Surrogate-model predictions

Compound, Symmetry, System, Method, Result
CoSi2, -, "Pt on the Si site paired with a Si vacancy, fluorite-type", ML-predicted r2SCAN, diffusion barrier 1.91 eV
rock-salt MgO, -, Ti_Mg–V_Mg pair with charge -2, ML-r2SCAN, migration barrier 2.53 eV
MoS2, P63/mmc, "Br in interstitial configuration, q = +3, bulk 2H", ML-predicted r2SCAN, diffusion barrier 1.02 eV
SiC, F-43m, "P_i^-1, 3C", estimated r2SCAN, migration barrier 1.61 eV
β-Si3N4, -, interstitial La atoms with charge +1, surrogate r2SCAN, migration enthalpy 0.37 eV
La2O3, P-3m1, "interstitial Zr atom [0], hexagonal", surrogate r2SCAN, migration barrier 1.44 eV
zinc-blende ZnS, -, "interstitial vanadium diffusion, q=+3", ML-r²SCAN, migration barrier 1.3 eV
rutile TiO2, -, Ru atom at an interstitial site in the +3 charge state, ML-estimated r2SCAN, hopping barrier for long-range diffusion 1.83 eV
CaF2, -, "vacancy-mediated Ta_Ca (V_Ca partner) [0], fluorite-type", estimated r2SCAN, migration energy 2.93 eV
GaP, -, "Mo_i in the +3 charge state, zinc-blende", ML-estimated r2SCAN, migration barrier 1.74 eV
CdTe, F-43m, "Sb interstitial [+3], zinc-blende", ML-r2SCAN, migration barrier 1.05 eV
HfO2, P21/c, "interstitial Sr, q = +2, monoclinic", ML-predicted r2SCAN, diffusion barrier 2.41 eV
wurtzite BeO, -, N in interstitial configuration in charge state +1, ML-estimated r2SCAN, diffusion barrier 2.19 eV
bixbyite Y2O3, -, +1 state of interstitial Na atoms, ML-predicted r2SCAN, long-range migration barrier 1.43 eV
TiN, -, "vacancy-assisted Cu on N sites (with V_N), rock-salt", ML-predicted r2SCAN, migration barrier 4.18 eV
Ga2O3, -, "interstitial Sb [+1], β-phase", surrogate r2SCAN, migration barrier 0.51 eV